YHTe in P4/n / ML-HSE06 / predicted VBM–CBM gap 1.82 eV
monoclinic Ba₂BiSbO₆ / ML-HSE06 / predicted VBM–CBM gap 2.89 eV
tetragonal Na1 O3 Pa1 in I4̄2d, no. 122 / ML-DD-r2SCANH with spin-orbit coupling / predicted VBM–CBM gap 5.86 eV
ThZrTeN2 in P42/nmc / ML-HSE06 / predicted VBM–CBM gap 1.67 eV